Approximate values from a learned model for real and hypothetical materials (not first-principles results)

ML-r2SCAN with HSE06 band edges run on FeTe2 (Pnnm), N on Te's site (remark: further charges may be stable) finished: (+/0) charge transition level below the CBM = 0.80 eV
ML-DFT-HSE06 run on BaMg₂Sb₂ (P3̄m1, #164), substitutional Se on the Sb site (remark: further charges may be stable) finished: (+/0) charge transition level below the CBM = 0.02 eV
ML-r2SCAN with HSE06 band edges run on MgZn₂S₃ (Imm2, #44), S antisite on the Zn site (remark: further charges may be stable) finished: (+/0) charge transition level below the CBM = 2.87 eV
ML-DFT-HSE06 run on Li₂CdSiS₄ (Pc, #7), substitutional Mg on the Li site (remark: further charges may be stable) finished: (+/0) charge transition level below the CBM = 0.30 eV
ML-r2SCAN with HSE06 band edges run on Mg2SnSiP4 (I-4), Sb on Sn's site (remark: further charges may be stable) finished: (+/0) charge transition level below the CBM = 0.57 eV
ML-r2SCAN with HSE06 band edges run on yttrium metaborate (YB₃O₆) (Ibam, #72), substitutional vanadium on the Y site (remark: further charges may be stable) finished: (+/0) charge transition level below the CBM = 5.76 eV
ML-DD-RSH-CAM run on Mg2Ge2AsP3 (C2), P vacancy (remark: further charges may be stable) finished: (+/0) charge transition level below the CBM = 1.43 eV
ML-DFT-HSE06 run on sinoite (disilicon dinitride oxide), substitutional B on the Si site (remark: further charges may be stable) finished: (+/0) charge transition level below the CBM = 6.52 eV
ML-DFT-HSE06 run on CuMgVO₄ (Cmcm, #63), substitutional Ir on the Mg site (remark: further charges may be stable) finished: (+/0) charge transition level below the CBM = 1.52 eV
ML-DFT-HSE06 run on CdH₂SeBr₂ (Cmc2₁, #36), substitutional Pb on the H site (remark: further charges may be stable) finished: (+/0) charge transition level below the CBM = 1.34 eV
ML-r2SCAN with HSE06 band edges run on strontium metavanadate (SrV₂O₆) (C2/m, #12), native O interstitial (remark: further charges may be stable) finished: (+/0) charge transition level below the CBM = 2.82 eV
ML-DFT-HSE06 run on ordered Sn₀.₅Si₀.₅O₂ (I4₁md, #109), substitutional H on the O site (remark: further charges may be stable) finished: (+/0) charge transition level below the CBM = 0.14 eV